ZnPrGeO (P4/nmm, #129) was studied in ML-DFT (r2SCAN), where its enthalpy of formation equals -1.7 eV/atom.